formula; space group; case; functional; remark; result
Cd₇O₂₉Rb₄Si₁₀; P-1; -; ML-r2SCANh; without LO-TO splitting; top optical phonon 1146 cm⁻¹
HgZnSe2; I-42d; N on Se's site; ML-r2SCAN+rVV10 with HSE06 band edges; further charges may be stable; transition level above valence band (0/-1) 0.01 eV